These calculated values have been blurred a little, so none is exact.

Within the approximate r²SCAN+rVV10 approximation, the W$_{sep}$ for a Cs(111) [Im$\bar{3}$m]/Fe$_2$O$_3$(0001) [R$\bar{3}$c] stack (remark: this method failed a lab check: work of separation) takes the value about 1.8 J m-2.
Within the approximate DFT-HSE06 approximation, the pairing energy (isolated defects minus complex) for neutral pair from neutral constituents for the phosphorus–magnesium complex (P$_{C}$–Mg$_{Si}$) in 4H-silicon carbide (P6$_3$mc) takes the value 3.21 eV.
The value we adopt for the approximate r²SCAN+rVV10 with HSE06 band edges band offset VBM(ZrSSe) − VBM(Mo$_{0.75}$W$_{0.25}$Se$_2$) of the 2D heterostructure Mo$_x$W$_{1-x}$Se$_2$ (x = 0.75)/ZrSSe (remark: this method failed a lab check: barrier for holes) is about -0.7 eV.
[approximate LDA (VASP, mesh ang: 32)] The GB segregation energy E$_{seg}$ per defect for the Co Σ9(114) GB (model 2) with two interstitial C atoms at positions 1 and 3 is about -0.1 eV.
The value we adopt for the approximate DFT-HSE06 pairing energy (isolated defects minus complex) for neutral pair from neutral constituents of the sulfur–magnesium complex (S$_{O}$–Mg$_{Si}$) in quartz (silicon dioxide) (P3$_2$21) (remark: the host may rearrange around Mg_Si(0)) is about 3.8 eV.
With exchange and correlation described by approximate DFT-r2SCAN, the acceptor ionization energy (0/−) for the carbon–aluminum complex (C$_{Si}$–Al$_{Si}$) in alpha-quartz silicon dioxide is about 1.53 eV.
